Estimated by a model fitted to DFT

compound; symmetry; system; method; migration barrier [eV]
HfO2; Pca21; N migration by the interstitial mechanism, polar orthorhombic, charge -1; ML-predicted HSE; 0.98